Surrogate-model predictions for possibly hypothetical materials.

[ML-r2SCAN+rVV10 with HSE06 band edges] I41/amd HfSiO4(100) on I4/mmm Ca4P2O(001): VBO (film relative to the substrate) = -4.26 eV